ML estimates for materials that may not exist

* CdGa2Te4 (cadmium gallium telluride) (space group I-42m, No. 121), at a temperature of 300 K: ML-r2SCAN+rVV10 isotope-pure lattice thermal conductivity (LTC) 4.3 W m-1 K-1
* LiGaS2 (space group I-42d), temperature: 300: ML-r2SCAN r2SCAN-BTE orientationally averaged lattice thermal conductivity at 300 K in the isotopically pure limit 15.2 W m-1 K-1
* AsGaO3 (space group Cm, No. 8): ML-r2SCAN r2SCAN-BTE orientationally averaged lattice thermal conductivity at 300 K in the isotopically pure limit 7.9 W m-1 K-1
* AlGeO6Ta (space group Pbcn, No. 60): ML-r2SCAN r2SCAN-BTE orientationally averaged lattice thermal conductivity at 300 K in the isotopically pure limit 12.7 W m-1 K-1
* BaZn4S5 (space group P213): ML-r2SCAN+rVV10 r2SCAN-BTE orientationally averaged lattice thermal conductivity at 300 K in the isotopically pure limit 1.73 W m-1 K-1
* ScTiSbO6 (space group Pbcn): ML-r2SCAN r2SCAN-BTE orientationally averaged lattice thermal conductivity at 300 K in the isotopically pure limit 8.7 W m-1 K-1
* CaSrMgBi2 (space group Cmc21), at 300 K: ML-r2SCAN+rVV10 isotope-pure lattice thermal conductivity (LTC) 1.61 W m-1 K-1
* F10KY3 (space group R32, No. 155), at a temperature of 300 K: ML-r2SCAN isotope-pure lattice thermal conductivity (LTC) 1.90 W m-1 K-1
* Be3Mn4Ge3O12S (space group P-43n), at 300 K: ML-r2SCAN+U isotope-pure lattice thermal conductivity (LTC) 12.0 W m-1 K-1
* Al2MgSb4Sn (space group I-4, No. 82): ML-r2SCAN+rVV10 r2SCAN-BTE orientationally averaged lattice thermal conductivity at 300 K in the isotopically pure limit 14.5 W m-1 K-1
* B2Ba2Se6Sr (space group C2/m, No. 12), at a temperature of 300 K: ML-r2SCAN+rVV10 isotope-pure lattice thermal conductivity (LTC) 0.78 W m-1 K-1
* La2O5SrZn (space group I4/mcm, No. 140), temperature: 300: ML-r2SCAN r2SCAN-BTE orientationally averaged lattice thermal conductivity at 300 K in the isotopically pure limit 2.17 W m-1 K-1
* CdHgS2 (space group P-4m2, No. 115), temperature: 300: ML-r2SCAN+rVV10 r2SCAN-BTE orientationally averaged lattice thermal conductivity at 300 K in the isotopically pure limit 1.10 W m-1 K-1
* C11H17N5O5 (space group C2, No. 5): ML-r2SCAN r2SCAN-BTE orientationally averaged lattice thermal conductivity at 300 K in the isotopically pure limit 1.52 W m-1 K-1
* DyS3Sc (space group Pnma, No. 62): ML-r2SCAN r2SCAN-BTE orientationally averaged lattice thermal conductivity at 300 K in the isotopically pure limit 1.99 W m-1 K-1
* La2Mg6O29S4Se4Th2 (space group Cc, No. 9), at a temperature of 300 K: ML-r2SCAN isotope-pure lattice thermal conductivity (LTC) 1.41 W m-1 K-1
* K2N2Si (space group P-1, No. 2), at a temperature of 300 K: ML-r2SCAN+rVV10 isotope-pure lattice thermal conductivity (LTC) 3.6 W m-1 K-1
* C9H14N4O (space group F-43m, No. 216), at a temperature of 300 K: ML-r2SCAN isotope-pure lattice thermal conductivity (LTC) 1.78 W m-1 K-1
* ClO8Si2Y3 (space group C2/c, No. 15), at a temperature of 300 K: ML-r2SCAN isotope-pure lattice thermal conductivity (LTC) 2.17 W m-1 K-1
* CsBaVF6 (space group Imma), at 300 K: ML-r2SCAN+U isotope-pure lattice thermal conductivity (LTC) 0.90 W m-1 K-1
* GaO4Y (space group Amm2, No. 38): ML-r2SCAN r2SCAN-BTE orientationally averaged lattice thermal conductivity at 300 K in the isotopically pure limit 8.3 W m-1 K-1
* PPbRbS4 (space group Pnma, No. 62): ML-r2SCAN+rVV10 r2SCAN-BTE orientationally averaged lattice thermal conductivity at 300 K in the isotopically pure limit 0.46 W m-1 K-1
* Al3Ga2O12VZn2 (space group Imma, No. 74), at a temperature of 300 K: ML-r2SCAN+U isotope-pure lattice thermal conductivity (LTC) 8.9 W m-1 K-1
* Cd4Po2SSe (space group I-42m, No. 121): ML-r2SCAN+rVV10 r2SCAN-BTE orientationally averaged lattice thermal conductivity at 300 K in the isotopically pure limit 1.75 W m-1 K-1
* DyHgNaTe3 (space group Cmcm, No. 63), at a temperature of 300 K: ML-r2SCAN+rVV10 isotope-pure lattice thermal conductivity (LTC) 0.61 W m-1 K-1
* Au3GeKS4 (space group C2/c, No. 15): ML-r2SCAN+rVV10 r2SCAN-BTE orientationally averaged lattice thermal conductivity at 300 K in the isotopically pure limit 0.75 W m-1 K-1
* LaHf4Co3TeO16 (space group R-3m), at 300 K: ML-r2SCAN+U isotope-pure lattice thermal conductivity (LTC) 2.61 W m-1 K-1
* CdIInS2 (space group C2/m, No. 12), at a temperature of 300 K: ML-r2SCAN+rVV10 isotope-pure lattice thermal conductivity (LTC) 1.09 W m-1 K-1
* Ag2S3Zr (space group C2/m, No. 12): ML-r2SCAN r2SCAN-BTE orientationally averaged lattice thermal conductivity at 300 K in the isotopically pure limit 0.66 W m-1 K-1
* BaCaV2O7 (space group Pnma), at 300 K: ML-r2SCAN isotope-pure lattice thermal conductivity (LTC) 0.98 W m-1 K-1
* GaInLi2Se4 (space group I-4, No. 82): ML-r2SCAN+rVV10 r2SCAN-BTE orientationally averaged lattice thermal conductivity at 300 K in the isotopically pure limit 7.0 W m-1 K-1
* AuF3Zn (space group Pmn21, No. 31), at a temperature of 300 K: ML-r2SCAN+U isotope-pure lattice thermal conductivity (LTC) 2.24 W m-1 K-1